According to ML-HSE06 + SOC, the Ge/Al0.5In0.5P heterojunction grown on GaAs(001) (remark: this method failed a lab check) has an electron barrier from the first layer into the second of 0.10 eV.

According to an ML model of the study of adsorption in HSE06+D4 (starting from r2SCAN's structures), the (0001) surface of trigonal LaPt2S6 in P-31m, #162 has an adsorption energy of F by HSE06+D4 of 0.06 eV.

According to ML-HSE06 + SOC, the ZnSe/InAs heterojunction grown on GaAs(110) (remark: this method failed a lab check) has a hole barrier from the first layer into the second of -1.34 eV.

According to ML-r2SCAN+rVV10, Ba3B2Se6 in P4/mmm (at 300 K) has an isotopically pure lattice thermal conductivity of 0.94 W/(m K).